{"formula": "Na2ZnSn", "sg": "Cmcm", "case": "(111) surface", "xc": "ML-r²SCAN", "E_surf [J/m²]": 0.44}
{"formula": "monoclinic CoMgC2", "sg": "Cc", "case": "interchange of one Co atom and one Mg atom, charge: 0", "xc": "ML-r²SCAN", "total energy change on exchanging the positions of two nearby atoms [eV]": 2.97}
{"formula": "tetragonal RhMn2V", "sg": "P4/mmm", "xc": "ML-r²SCAN", "plasma frequency ωp [eV]": 3.95}
{"formula": "orthorhombic RhNiCoV", "sg": "Pmmm", "xc": "ML-r²SCAN", "G [GPa]": 125}
{"formula": "tetragonal ordered Cs0.75Na0.25As1.5P0.5Rh2", "sg": "I4/mmm", "xc": "ML-r²SCAN", "predicted bandgap [eV]": 0.00}
{"formula": "monoclinic Ti3PbO7", "sg": "C2", "xc": "ML-r²SCAN", "predicted bandgap [eV]": 2.38}
{"formula": "monoclinic NaGeTaO5", "sg": "C2/c", "xc": "ML-HSE06", "predicted bandgap [eV]": 5.24}
{"formula": "Al0.57B0.43O0.846N0.436 glass", "xc": "ML-r²SCAN", "remark": "a learned potential made the glass", "static relative permittivity εr": 7.35}